At the ML-r²SCAN+rVV10 level, Au(111) bonded to Si-ended Mo3Si(110) (remark: this method failed a lab check) shows a work of separation W_sep of 2.6 J/m².
At the ML-r²SCAN+rVV10 level, Li(110) bonded to Ti-ended Ti2SnC(0001) (remark: this method failed a lab check) shows a work of separation W_sep of 2.2 J/m².